Estimates for ideal, clean interfaces

ML-r2SCAN+rVV10 run on rhombohedral SrSn2As2(0001)/orthorhombic Cs2Se3(110) interface (remark: this method failed a lab check: work of separation) finished: work of separation = 0.37 J/m²
ML-r2SCAN+rVV10 run on monoclinic Bi2O3(10-1)/tetragonal Ba2ZrO4(110) interface finished: work of separation = 0.53 J/m²
ML-r2SCAN+rVV10 run on tetragonal TiAl3(112)/fcc Co(100) interface finished: work of separation = 4.04 J/m²
ML-r2SCAN+rVV10 run on Pm-3m CoAl(110) on P4/mmm TaRu(101) finished: work of separation = 4.69 J/m²
ML-r2SCAN+rVV10 run on L12 CuAu3(111)/face-centered cubic Ag(100) interface finished: work of separation = 2.32 J/m²
ML-r2SCAN+rVV10 run on cubic HfC(100)/cubic Ge(100) interface (remark: this method failed a lab check: work of separation) finished: work of separation = 1.52 J/m²
ML-r2SCAN+rVV10 run on Cmcm ZrGe2(021) on Fm-3m KF(100) (remark: this method failed a lab check: work of separation) finished: work of separation = 0.3 J/m²
ML-r2SCAN+rVV10 run on R-3m Bi4Se3(0001) on P63mc Ru7B3(0001) finished: work of separation = 2.62 J/m²
ML-r2SCAN+rVV10 run on tetragonal WB(001)/hexagonal TaB2(10-11) interface finished: work of separation = 3.8 J/m²
ML-r2SCAN+rVV10 run on hexagonal MoN(11-20)/rhombohedral ZnPtF6(01-12) interface (remark: this method failed a lab check: work of separation) finished: work of separation = 2.92 J/m²
ML-r2SCAN+rVV10 run on Pm-3m HoTl(111) on P-3m1 TiSe2(0001) finished: work of separation = 1.69 J/m²
ML-r2SCAN+rVV10 run on fcc Co(110)/hexagonal Ti2InN(0001) interface finished: work of separation = 4.75 J/m²
ML-r2SCAN+rVV10 run on Pm-3m LaPd3(111) on P-3m1 PdTe2(0001) finished: work of separation = 1.82 J/m²
ML-r2SCAN+rVV10 run on I4/mmm Ba2HfS4(001) on P63/mmc InSe(0001) finished: work of separation = 0.3 J/m²
ML-r2SCAN+rVV10 run on Zr(0001) in contact with Nb2C(01−12) (remark: this method has passed no lab check, and failed one on pairs that react) finished: work of separation = 3.78 J/m²
ML-r2SCAN+rVV10 run on R-3 CaSnO3(01-12) on P-4m2 Si3Ge(210) [diamond structure (310)] finished: work of separation = 1.87 J/m²